Predictions of a model fitted to DFT for real and hypothetical materials (not simulated directly):

monoclinic ordered RbIrPtGe0.75Si0.25As in C2, No. 5; ML-DFT (r2SCAN); formation energy: -0.5 eV per atom
CrRh5Pd2 in Cmcm; ML-DFT (r2SCAN); estimated band gap Eg: 0.0 eV